ML estimates for possibly hypothetical materials.

Crystal, Space group, System, Functional, Remark, Result
tetragonal CaNb5Pd4(001) surface, "P4/mmm, no. 123", -, ML-DFT-r2SCAN, -, surface energy per unit area 0.9 J m⁻²
trigonal ordered Hf0.25Zr0.75Al2(0001) surface, "P3m1, no. 156", -, ML-DFT-r2SCAN, -, work function Φ 3.9 eV
Zn2GeSiP4, I-4, gadolinium substitutional on germanium, ML-DFT-HSE06, further charges may be stable; 4f levels left out, (+/0) thermodynamic transition level above the valence band edge 0.1 eV
glassy Ge32As30Se19S19, -, -, ML-DFT-r2SCAN, a learned potential made the glass, static dielectric constant ε0 14
film of Ru2Si on InAlP2 (001), -, -, ML-DFT-r2SCAN, -, interface energy per unit area 0.7 J m⁻²
orthorhombic Cu3LaPd2, "Cmmm, no. 65", -, ML-DFT-r2SCAN, -, B0 127 GPa
triclinic Ni8O32Rh15Zr, "P1, no. 1", -, ML-DFT-r2SCAN, -, E_f -1.1 eV/atom
film of YGe on 6H-SiC (0001), -, -, ML-r2SCAN with HSE06 band edges, this method failed a lab check, electron Schottky barrier 0.9 eV
glassy Ge0.53Ta0.47O1.738N0.331, -, -, ML-DFT-r2SCAN, a learned potential made the glass, formation energy per atom -2.2 eV/atom
monoclinic Co2Al9 (101) on cubic Sc2O3 (110), -, -, ML-r2SCAN+rVV10 with HSE06 band edges, this method failed a lab check, electron Schottky barrier 1.3 eV
two-layer ZrCoCl5, -, -, ML-r2SCAN+rVV10, this method failed a lab check, work of separation W_sep 0.19 J m⁻²
Mn3Sb2Si, P-62m, -, ML-r2SCAN+rVV10, without LO-TO splitting, highest optical phonon frequency at Γ 353 cm^-1
a-SiO2/a-HfO2 interface with In–Nb oxide interlayer (cation ratio 50:50), -, -, ML-DFT-r2SCAN, a learned potential made the glass; this method failed a lab check; the HfO2 is largely crystalline, threshold-voltage change (ΔVTH) -0.14 V
monoclinic Ba2LaO6Te(110) surface, "C2/m, no. 12", -, ML-DFT-r2SCAN, -, F adsorption energy (r2SCAN) -2.1 eV
film of TiRh3 on CdS (0001), -, -, ML-r2SCAN with HSE06 band edges, this method failed a lab check, electron Schottky barrier -0.1 eV
film of CuAl2 on 4H-SiC (000-1), -, -, ML-DFT-r2SCAN, -, interface energy per unit area 1.6 J m⁻²
orthorhombic Ag3Cs9Si16TaYb, "Pbam, no. 55", -, ML-DFT-r2SCAN, without LO-TO splitting, highest optical phonon frequency at Γ 518 cm^-1
orthorhombic Ge4S5(132) surface, "Cmcm, no. 63", -, ML-DFT-r2SCAN, -, valence band maximum below the vacuum level 5.5 eV
rhombohedral Hg3O12SrTi4, "R-3, no. 148", -, ML-DFT-r2SCAN, -, E_f -2.4 eV/atom
monoclinic Ag2La2MgSe6Zn, "P2_1/m, no. 11", at 300 K, ML-DFT-r2SCAN, -, lattice contribution to thermal conductivity in the isotopically pure limit 0.7 W m⁻¹ K⁻¹
tetragonal CaHf4Ir5, "P4/mmm, no. 123", -, ML-DFT-r2SCAN, -, plasma frequency ωp 4.5 eV
orthorhombic BeCsGdS3, "Cmcm, no. 63", -, ML-r2SCAN+rVV10, without LO-TO splitting, highest optical phonon frequency at Γ 572 cm^-1
CuAl2 on InGaP2(001), -, -, ML-r2SCAN with HSE06 band edges, this method failed a lab check, electron Schottky barrier 0.8 eV
monoclinic Ba2Ge3O8(001) surface, "P2_1, no. 4", from the bulk band edges, ML-DFT-HSE06, -, valence band maximum below the vacuum level 6.7 eV
amorphous Si68Zr24Ni8 oxynitride with 39% N, -, -, ML-r2SCAN+rVV10, a learned potential made the glass, E 129 GPa
YRhSn, P-62m, -, ML-DFT-r2SCAN, -, modulus of rigidity 43 GPa
bcc cobalt metal, -, Ni as a dilute alloying solute, ML-DFT-r2SCAN, -, dissolution energy from the elemental solute 0.1 eV
cubic RhV(110) surface, "Fd-3m, no. 227", -, ML-DFT-r2SCAN, -, surface energy per unit area 2.3 J m⁻²
orthorhombic N4Sc2W, "Fmm2, no. 42", N vacancy (V_N), ML-DFT-HSE06, further charges may be stable, (+/0) thermodynamic transition level above the valence band edge 1.8 eV
amorphous Ba54Si36Al10 oxynitride with 16% N, -, -, ML-r2SCAN+rVV10, a learned potential made the glass, formation energy per atom -2.9 eV/atom
Y2AuRh, Amm2, -, ML-DFT-r2SCAN, -, predicted band-gap energy 0.0 eV
Tl on amorphous HfO2, -, -, ML-DFT-r2SCAN, a learned potential made the glass; this method failed a lab check, "Φm,eff 3.8 eV"